Approximate values from a learned model (not first-principles results):

Compound; Space group; Theory; Remark; Result
ZnAg2SeF8; P2/m; ML-DFT-r2SCAN; -; C13 26 GPa
P4/mbm KAlF₄ (001)/F4̄3m ZnSe (110) stack; -; ML-r2SCAN+rVV10; -; interface dipole Δ -0.04 eV
amorphous Ti52B48 oxynitride with 89% N; -; ML-r2SCAN+rVV10; a learned potential made the glass; average nearest-neighbor bond length 1.898 Å
Y₅ScZn₃Ag₇; P6̄; ML-DFT-r2SCAN; -; solar energy absorption of an opaque layer 37.2 %